# ML estimates for real and hypothetical materials (not simulated directly)

1. TlH<sub>2</sub>Br<sub>3</sub> (C2/c): ML-r2SCAN+rVV10 bulk modulus 13.1 GPa
2. Mo<sub>3</sub>WSeS<sub>6</sub>O (P-1): ML-r2SCAN bulk modulus 46.5 GPa